Estimated by a model fitted to DFT

## monoclinic zirconium(IV) oxide, Ba_Zr-N_O pair
surrogate HSE06 results
remark: shallow levels aren't counted
(−1/0) defect level above the top of the valence band: 2.24 eV

## 4H-carborundum, Mg_Si-Cr_i pair
ML-estimated HSE06 results
remark: shallow levels aren't counted
(−1/0) defect level above the top of the valence band: 2.06 eV

## molybdenite (moly disulfide) [P63/mmc], Mg_Mo-V_S pair
ML-HSE06 results
remark: shallow levels aren't counted
(−2/−1) defect level above the top of the valence band: 0.93 eV

## Cu2O [Pn-3m], Be migration by the interstitial mechanism, cuprite, charge +2
surrogate r²SCAN results
migration barrier: 0.58 eV

## WSe2 [P63/mmc], Au migration by the interstitial mechanism, bulk 2H, charge +1
ML-estimated r²SCAN results
migration barrier: 0.73 eV

## HfO2 [Pca21], I on O's site next to interstitial N
ML-HSE06 results
binding energy of the complex ((I_O–N_i)^+3 from I_O^+1 + N_i^+2, positive means attraction): -0.17 eV

## magnesium monoxide (MgO), Sb_Mg-H_i pair
ML-estimated HSE06 results
remark: shallow levels aren't counted
(−1/0) defect level above the top of the valence band: 5.94 eV

## hexagonal lanthanum sesquioxide, C_La-Ca_La pair
ML-estimated HSE06 results
binding energy of the complex ((C_La–Ca_La)^0 from C_La^+1 + Ca_La^-1, positive means attraction): 0.42 eV